Within ML-r2SCAN+rVV10, amorphous Al52Ta25Si23 oxide (remark: a learned potential made the glass) is found to have an energy of formation ΔEf of -3.07 eV/atom.
Li28NpTa3O24 [P-1, no. 2] was studied in ML-r²SCAN, where its electronic part of the relative permittivity (εel) equals 3.27.
Within ML-r2SCAN+rVV10, Im-3m Nb(110) on I4/mmm Ba2ZnN2(110) (remark: this method failed a lab check) is found to have a work of separation per unit area of 2.24 J m-2.
CsLuMgTe3(010) [Cmcm, no. 63] was studied in ML-r²SCAN, where its IP equals 2.93 eV.
Within ML-HSE06, RbNiH3(10-11) [P6_3/mmc, no. 194] (from the bulk band edges) is found to have an IP of 3.99 eV.
ScPd2Ga on GaN(10-10) was studied in ML-r2SCAN with HSE06 band edges (remark: this method failed a lab check), where its Ec − EF at the interface equals 0.78 eV.
Within an ML model of a dielectric-dependent hybrid + SOC, Ba0.5Sr0.5HfO3/YInO3 on NaTa0.25Nb0.75O3(001) (remark: this method failed a lab check) is found to have a valence band offset of Ba0.5Sr0.5HfO3 with respect to YInO3 of -0.58 eV.
6H-SiC(0001) covered by VSn2 was studied in ML-r2SCAN with HSE06 band edges (remark: this method failed a lab check), where its Ec − EF at the interface equals 0.79 eV.
CeNiSn [F-43m, no. 216] was studied in ML-r²SCAN, where its shear modulus equals 41.5 GPa.
Within ML-r2SCAN+rVV10 with HSE06 band edges, Pnma YF3(101) on I4/mmm Rb2CaH4(001) is found to have a valence band offset of YF3 with respect to Rb2CaH4 of -5.07 eV.
Within ML-r2SCAN+rVV10, the NiTe2/monolayer BiOBr contact is found to have an unrelaxed work of separation W_sep of 0.24 J m-2.
Within ML-r2SCAN+rVV10, a neutral missing Li atom (v_Li) in Li3LaY2MnSe7 [P-1, no. 2] (Li-rich) is found to have a formation energy of 2.79 eV.
Si(110) covered by Ni2Ga3 was studied in ML-r²SCAN, where its energy per unit interface area equals 0.88 J m-2.
Within ML-r²SCAN, a dilute Mg solute in Au (gold) [I4/mmm, no. 139] is found to have a heat of solution ΔH_sol from the pure element of -1.66 eV.
Co2Rh9Ir(201) [P4/mmm, no. 123] was studied in ML-r²SCAN, where its WF equals 4.92 eV.
Within ML-r2SCAN with HSE06 band edges, F on O's site in Cd4OS3 [Pmn21] (in the growth that favours it most) (remark: further charges may be stable) is found to have a defect formation energy E^f for a mid-gap Fermi level of -0.42 eV.
Within ML-r²SCAN, Ba4GaNbO8(101) [C2, no. 5] is found to have a surface energy γ of 0.80 J m-2.
Within ML-r2SCAN on a learned potential's paths, Pd migration by the interstitial mechanism in Mg2Pd [Fd-3m] (path: the easiest) is found to have a barrier height for migration of 0.59 eV.
GdLu2InC2O10 [P-1, no. 2] was studied in ML-r²SCAN, where its static dielectric constant equals 12.8.
Within ML-r²SCAN, amorphous SiO2/HfO2 with a mixed-oxide dipole layer (50% Nb, 50% Yb) (remark: a learned potential made the glass; this method failed a lab check; the HfO2 is largely crystalline) is found to have a threshold voltage shift of -0.084 V.
Within ML-r²SCAN, ZrTa2Zn [Fm-3m, no. 225] is found to have a plasma frequency ωp of 5.20 eV.
Within ML-r2SCAN+rVV10 with HSE06 band edges, Pnma Co2Si(001) on R-3m Ca2AsI(0001) (remark: this method failed a lab check) is found to have an Ec − EF at the interface of 1.35 eV.
Within ML-r²SCAN, Sc6CuNiRh [P6_3/mmc, no. 194] is found to have an estimated E_gap of 0.00 eV.
Within ML-r²SCAN, Zr2GaBi3 [P-4m2, no. 115] is found to have an estimated E_gap of 0.00 eV.
Pm-3m YMg(110) on Fd-3m C(100) was studied in ML-r2SCAN+rVV10 with HSE06 band edges (remark: this method failed a lab check), where its Ec − EF at the interface equals 4.25 eV.
Within ML-r²SCAN, NiSn2Te3(001) [Cm, no. 8] is found to have a WF of 4.56 eV.
Within ML-r²SCAN, Ba5FeSb3(100) [Amm2, no. 38] (from the bulk band edges) is found to have an IP of 2.46 eV.
Nb6WMn [I4/mmm, no. 139] was studied in ML-r²SCAN, where its estimated E_gap equals 0.00 eV.
Within ML-r²SCAN, FeGa2Sn(112) [P4/nmm, no. 129] is found to have a WF of 4.29 eV.
Be3MoN4 [Fmm2, no. 42] was studied in ML-r²SCAN, where its ion-clamped dielectric constant (r²SCAN) equals 6.69.
Within ML-r2SCAN+U and HSE06, LiYMo3O8 [P3m1, no. 156] is found to have a static dielectric constant of 14.2.
the ZrSiS/monolayer α-In2Se3 (octahedral In down) contact was studied in ML-r2SCAN+rVV10 with HSE06 band edges (remark: this method failed a lab check), where its Ec − EF at the interface equals -0.18 eV.